Machine-learning estimates, not calculations

We ran estimated r2SCAN+rVV10 on a film of cubic gallium nitride (110) on monoclinic lanthanum tantalate (001) and found that its work per unit area to separate the interface into two free surfaces is 1.3 J/m2. We ran estimated r2SCAN+rVV10 on Fm-3m TiC(100) on Fm-3m KH(100) (remark: this method failed a lab check: work of separation) and found that its work per unit area to separate the interface into two free surfaces is 0.4 J/m2. We ran estimated r2SCAN+rVV10 on a film of hexagonal niobium nitride (10-11) on rhombohedral RbLaSe2 (0001) (remark: this method failed a lab check: work of separation) and found that its work per unit area to separate the interface into two free surfaces is 0.3 J/m2. When a film of hexagonal aluminum nitride (10-10) on hexagonal tungsten diselenide (0001) is calculated with estimated r2SCAN+rVV10, the work per unit area to separate the interface into two free surfaces is 0.5 J/m2.